Values estimated by a neural network for materials that may not exist:

| formula | space group | case | functional | remark | result |
|---|---|---|---|---|---|
| amorphous 63.9In$_{2}$O$_{3}$–21.3La$_{2}$O$_{3}$–14.8GeO$_{2}$ (mol%) | - | - | ML-r2SCAN+rVV10 | a learned potential made the glass | energy of formation ΔE$_{f}$ -2.22 eV atom⁻¹ |
| a-Si$_{0.6}$Ti$_{0.4}$O$_{2}$ on a 4H-SiC substrate | - | - | ML-r2SCAN with hybrid band edges | a learned potential made the glass; this method failed a lab check | conduction band offset E$_{c}$(insulator) − E$_{c}$(semiconductor) 0.88 eV |
| ScB$_{2}$ | P6/mmm | - | ML-DFT (r2SCAN) | without LO-TO splitting | ω$_{max}$(Γ) 755 cm⁻¹ |
| tetragonal MgGeAs$_{2}$(100)/tetragonal NiF$_{2}$(100) | - | - | ML-r2SCAN+rVV10 with HSE06 band edges | - | valence band offset E$_{v}$(film) − E$_{v}$(substrate) 3.34 eV |
| ZnCo$_{4}$Ti$_{5}$ | P4/mmm | (001)-oriented surface | ML-DFT (r2SCAN) | - | work function 4.07 eV |
| Al$_{8}$FeNi$_{7}$ | P$\bar{1}$ | neutral vacant Fe site, Fe-rich conditions | ML-DFT (r2SCAN) | - | defect formation energy 0.59 eV |
| Ir(111)/V-terminated VB$_{2}$(0001) (aluminium diboride type) stack | - | - | ML-r2SCAN+rVV10 | this method failed a lab check | interfacial work of separation 6.33 J m-2 |
| bilayer MoZnSO6 | - | - | ML-r2SCAN+rVV10 | this method failed a lab check | work of adhesion 0.450 J m-2 |
| La3Tl3Ag5GeS7 | Imm2 | - | ML-r2SCAN+rVV10 | - | G-modulus 20.9 GPa |
| SrVSi4O10 | P4/ncc | (001) surface, from the bulk band edges | ML-hybrid DFT (HSE06) | - | E$_{vac}$ − E$_{VBM}$ 3.61 eV |
| Pt$_{2}$Ir$_{6}$B$_{8}$Br$_{3}$ | P$\bar{1}$ | neutral vacant Br site, Br-rich conditions | ML-DFT (r2SCAN) | - | defect formation energy 1.69 eV |
| In$_{15}$Mg$_{4}$Ca | Pmmm | - | ML-DFT (r2SCAN) | - | ω$_{p}$ 6.87 eV |
| amorphous 59.2In$_{2}$O$_{3}$–33.3ZnO–7.5Ga$_{2}$O$_{3}$ (mol%) | - | - | ML-r2SCAN+rVV10 | a learned potential made the glass | Young's modulus 107 GPa |
| MgBa$_{2}$Li$_{6}$O$_{6}$ | R$\bar{3}$ | - | ML-hybrid DFT (HSE06) | - | optical dielectric constant 3.32 |
| SiV$_{4}$Se$_{8}$ | P$\bar{3}$m1 | - | ML-DFT (r2SCAN) | - | E$_{f}$ -0.82 eV atom⁻¹ |
| Ag$_{2}$BaKSe$_{4}$ | I4mm | - | ML-r2SCAN+rVV10 | - | bulk modulus 40.4 GPa |
| crystalline Ti3WC4 on amorphous ZrO2 with 4.5 O/nm² between them | - | - | ML-DFT (r2SCAN) | a learned potential made the glass | work per unit area to separate the interface without relaxation 3.67 J m-2 |
| MnSi$_{4}$Ni$_{3}$Ir | P$\bar{3}$m1 | - | ML-DFT (r2SCAN) | - | bulk modulus 182 GPa |
| junction between GaAs and AlGaAs (25% Al) on AlAs(001) | - | - | ML-HSE06 + SOC | this method failed a lab check | conduction band offset E$_{c}$(second layer) − E$_{c}$(first layer) 0.17 eV |
| Ge(111)/Tl interface | - | - | ML-r2SCAN with HSE06 band edges | this method failed a lab check | n-type Schottky barrier height 0.68 eV |
| Ca2YTaFe3Pt3 | P-1 | - | ML-DFT (r2SCAN) | - | predicted band gap 0.00 eV |
| AuMn$_{7}$N$_{2}$ | P4/mmm | (001)-oriented surface | ML-DFT (r2SCAN) | - | surface energy γ 1.40 J m-2 |
| Cs$_{2}$S$_{5}$ | P2$_{1}$2$_{1}$2$_{1}$ | (001)-oriented surface, from the bulk band edges | ML-hybrid DFT (HSE06) | - | E$_{vac}$ − E$_{VBM}$ 4.67 eV |
| ZrBaTeO$_{6}$ | P312 | (11$\bar{2}$2)-oriented surface | ML-DFT (r2SCAN) | - | E$_{vac}$ − E$_{VBM}$ 6.51 eV |
| InCu$_{2}$BS$_{4}$ | Pbca | (111)-oriented surface | ML-r2SCAN+rVV10 | - | surface energy γ 0.58 J m-2 |
| amorphous Zr65Al30Ti5 oxide | - | - | ML-DFT (r2SCAN) | a learned potential made the glass | per-atom formation energy -3.16 eV atom⁻¹ |
| Ba4Si3SnTe4Se8 | Pnma | - | ML-DFT (r2SCAN) | - | effective mass of electrons 1.10 m_e |
| orthorhombic Mo$_{3}$Gd$_{2}$O$_{12}$ | - | paired Gd-on-Mo and Mo-on-Gd antisites, charge: 0 | ML-DFT (r2SCAN) | - | swap energy ΔE$_{swap}$ for two nearby atoms 5.45 eV |
| BeCo$_{5}$W$_{2}$B$_{2}$ | P4/mbm | - | ML-DFT (r2SCAN) | - | predicted band gap 0.00 eV |
| a-Ge$_{49}$Ga$_{15}$S$_{36}$ | - | - | ML-r2SCAN+rVV10 | a learned potential made the glass | Young's modulus 62 GPa |
| CaAg2SiS4 | I222 | Ag vacancy | ML-hybrid DFT (HSE06) | further charges may be stable | trap level E$_{t}$ − E$_{v}$ (0/1-) 0.02 eV |
| AuAgY$_{2}$Se$_{4}$ | P$\bar{6}$m2 | - | ML-r2SCAN+rVV10 | without LO-TO splitting | ω$_{max}$(Γ) 274 cm⁻¹ |